Properties predicted by machine learning (not first-principles results)

ML-r2SCAN+rVV10 run on amorphous Nb94C6 at 2.324 g/cm³ (remark: a learned potential made the glass) finished: Young's modulus E = 124 GPa
ML-r2SCAN+rVV10 run on amorphous Y83Lu17 oxynitride with 50% N (remark: a learned potential made the glass) finished: energy of formation = -2.63 eV per atom
ML-r2SCAN meta-GGA run on W3Al5Si (C2/c) finished: ΔE_f = -0.15 eV per atom
ML-r2SCAN+U run on MnPtF6 (R-3) finished: α_V/3 at room temperature = 18.9 ppm/K
ML-r2SCAN meta-GGA run on Pd (palladium), dilute Ir impurity finished: enthalpy of dissolution of the solute from its elemental form = 0.46 eV
ML-RPBE run on Fe3AuHo2Bi2 (Cm), (001) surface finished: energy of hydrogen adsorption with the revised Perdew–Burke–Ernzerhof (RPBE) functional = -0.36 eV
ML-r2SCAN+rVV10 run on Fe (110)/WSi2 (101) (remark: this method failed a lab check) finished: W_sep = 4.23 J/m^2
an ML model of a dielectric-dependent hybrid + spin-orbit coupling run on Ba0.5Pb0.5ZrO3/AgNbO3 on KTaO3(001) (remark: this method failed a lab check) finished: valence band lineup (Ba0.5Pb0.5ZrO3 measured from AgNbO3) = -0.03 eV
ML-r2SCAN+rVV10 run on Sr3Pd4Sb4 (Immm), (017) surface finished: electron work function = 3.71 eV
ML-r2SCAN+rVV10 with HSE06 band edges run on P-3m1 Ag2F (10-10)/F-43m GaP (100) contact, coincidence cell 2 (remark: this method failed a lab check) finished: n-type Schottky barrier = 1.82 eV
ML-r2SCAN meta-GGA run on ScZnGa5 (P4/mmm) finished: electron-phonon resistivity at 300 K = 19.0 uOhm cm
ML-r2SCAN meta-GGA run on KHo2CuO4 (P-3m1), point defect Va_K[0], K-rich finished: formation energy E_f = 3.08 eV
ML-r2SCAN meta-GGA run on RbHSeO4 (rubidium hydrogen selenate) (P2_12_12_1), 300 K finished: lattice thermal conductivity without isotope scattering = 0.72 W m⁻¹ K⁻¹
ML-r2SCAN meta-GGA run on LiTb2Ir2 (Immm), one terbium and one iridium atom with their lattice sites swapped, charge: 0 finished: total energy change on exchanging the positions of two nearby atoms = 3.43 eV
ML-r2SCAN+rVV10 with HSE06 band edges run on Zn (0001)/B2O3 (01−11) finished: n-type Schottky barrier = 2.88 eV
ML-r2SCAN with HSE06 band edges run on Al2MoO6 (P42/mnm), W on Al's site, in the growth that favours it most (remark: further charges may be stable) finished: formation energy (E_F = E_g/2) = -1.54 eV